ML-HSE06 predicts that monoclinic Sr$_2$MnO$_3$ [#15] has an estimated band gap of 3.54 eV. ML-HSE06 gives triclinic Nd$_2$Re$_2$MoWO$_{16}$ [#2] (remark: 4f levels left out) an estimated band gap of 4.62 eV.